Surrogate-model predictions

ML-estimated r2SCAN+rVV10 predicts that R-3m PdCoO2(0001) on R3m MoS2(0001) (remark: this method failed a lab check: work of separation) has a work of interfacial separation of 2.46 J m-2. ML-estimated r2SCAN+rVV10 predicts that trigonal Ti$_{2}$O(10$\bar{1}$0) on trigonal GeO$_{2}$(10$\bar{1}$1) (remark: this method failed a lab check: work of separation) has a work of interfacial separation of 4.13 J m-2. ML-estimated r2SCAN+rVV10 gives orthorhombic ScAlN$_{2}$(010) [wurtzite (10-10)] on rhombohedral AlF$_{3}$(10$\bar{1}$4) a work of interfacial separation of 2.28 J m-2. ML-estimated r2SCAN+rVV10 predicts that cubic Fe(100) on monoclinic ZrSe$_{3}$(001) (remark: this method failed a lab check: work of separation) has a work of interfacial separation of 1.69 J m-2.